Surrogate-model predictions

## HfO2 (P21/c), P migration by the vacancy mechanism, monoclinic, on O's site, paired with a vacancy of O, charge -1
ML-predicted HSE results
migration barrier: 3.23 eV